crystal, theory, remark, φ_Bn [eV]
I4/mcm Ta2Ni(211) on Fm-3m BaSe(100), ML-r²SCAN+rVV10 with HSE06 band edges, this method failed a lab check, 0.21
"cubic ZnS (111)B contacted by ε-Cu15Si4 (110), lattice match 3", ML-r²SCAN+rVV10 with HSE06 band edges, this method failed a lab check, 1.60
P-6m2 MoP(10-10) on R3m GeTe(11-20), ML-r²SCAN+rVV10 with HSE06 band edges, this method failed a lab check, 0.64
tetragonal AgAuF4 (101) contacted by tetragonal Sn (100), ML-r²SCAN+rVV10 with HSE06 band edges, this method failed a lab check, 0.84
rhombohedral Sb2TeSe2 (0001) contacted by tetragonal ZrS (001), ML-r²SCAN+rVV10 with HSE06 band edges, this method failed a lab check, -0.41
"Fm-3m Al(110) on Pm-3m KZnF3(100), fit 2", ML-r²SCAN+rVV10 with HSE06 band edges, this method failed a lab check, 1.87
monoclinic Cu2SnS3 (010) contacted by orthorhombic LaRh (010), ML-r²SCAN+rVV10 with HSE06 band edges, this method failed a lab check, -0.11
Fd-3m YPt2(100) on P-3m1 CaMg2N2(10-11), ML-r²SCAN+rVV10 with HSE06 band edges, this method failed a lab check, 1.64
CrVO4-type InVO4 (001) contacted by tetragonal CoPt (001), ML-r²SCAN+rVV10 with HSE06 band edges, this method failed a lab check, 1.09
α-CaF2 (111) contacted by orthorhombic ZrGe2 (010), ML-r²SCAN+rVV10 with HSE06 band edges, this method failed a lab check, 2.15
cubic TbNiSb (110) contacted by tetragonal Ti5Te4 (110), ML-r²SCAN+rVV10 with HSE06 band edges, this method failed a lab check; 4f levels left out, 0.25
Fm-3m Co2MnSn(111) on Cmc21 SrBi2Ta2O9(100), ML-r²SCAN+rVV10 with HSE06 band edges, this method failed a lab check, 0.81
α-B6O (01-12) contacted by bct In (110), ML-r²SCAN+rVV10 with HSE06 band edges, this method failed a lab check, 1.23
monoclinic Lu2WO6 (100) contacted by hexagonal Sc5Si3 (0001), ML-r²SCAN+rVV10 with HSE06 band edges, this method failed a lab check, 0.41
Fm-3m ThN(100) on Fm-3m SrSe(100), ML-r²SCAN+rVV10 with HSE06 band edges, this method failed a lab check, 0.07
columbite-type MgNb2O6 (100) contacted by cubic NdB6 (111), ML-r²SCAN+rVV10 with HSE06 band edges, this method failed a lab check; 4f levels left out, 1.11
P4/mmm PdHg(101) on P-3m1 La2O3(01-11), ML-r²SCAN+rVV10 with HSE06 band edges, this method failed a lab check, 2.76
"trigonal La2O3 (01-11) contacted by pyrochlore Bi2Ir2O7 (111), lattice match 2", ML-r²SCAN+rVV10 with HSE06 band edges, this method failed a lab check, 2.81
orthorhombic Ca2Ga2O5 (010) contacted by tetragonal MnGa (101), ML-r²SCAN+rVV10 with HSE06 band edges, this method failed a lab check, 0.94
I4/m Nb4N5(100) on P63/mmc YCuO2(11-20), ML-r²SCAN+rVV10 with HSE06 band edges, this method failed a lab check, 1.61
monoclinic CaGa4O7 (110) contacted by tetragonal MoO2 (100), ML-r²SCAN+rVV10 with HSE06 band edges, this method failed a lab check, 1.52
"orthorhombic PrScO3 (101) contacted by cubic TiW (100) [bcc (100)], lattice match 3", ML-r²SCAN+rVV10 with HSE06 band edges, this method failed a lab check; 4f levels left out, 1.67
"trigonal BaMg2Sb2 (0001) contacted by body-centered cubic Na (110), lattice match 3", ML-r²SCAN+rVV10 with HSE06 band edges, this method failed a lab check, 0.16
Cmc21 WP2(111) on Fm-3m CaO(100), ML-r²SCAN+rVV10 with HSE06 band edges, this method failed a lab check, 2.36
P63/mmc AuSn(10-10) on P-3m1 SrMg2N2(0001), ML-r²SCAN+rVV10 with HSE06 band edges, this method failed a lab check, 1.72
trigonal Si3N4 (10-10) contacted by tetragonal TiAl3 (001), ML-r²SCAN+rVV10 with HSE06 band edges, this method failed a lab check, 3.69
I41/amd YSi2(001) on Im-3 IrP3(110), ML-r²SCAN+rVV10 with HSE06 band edges, this method failed a lab check, 1.02
orthorhombic Ba2ZnAs2 (010) contacted by B1 NdSb (100), ML-r²SCAN+rVV10 with HSE06 band edges, this method failed a lab check; 4f levels left out, 0.63
t-HfO2 (001) contacted by FeSi-type PdGa (100), ML-r²SCAN+rVV10 with HSE06 band edges, this method failed a lab check, 1.62
cubic GaAs (110) contacted by NaCl-type InTe (111), ML-r²SCAN+rVV10 with HSE06 band edges, this method failed a lab check, 0.82
rhombohedral ZnSnF6 (01-12) contacted by fluorite-type PtIn2 (111), ML-r²SCAN+rVV10 with HSE06 band edges, this method failed a lab check, 0.10
"Fm-3m Ag(110) on Pm-3m KMgF3(100), fit 2", ML-r²SCAN+rVV10 with HSE06 band edges, this method failed a lab check, 3.94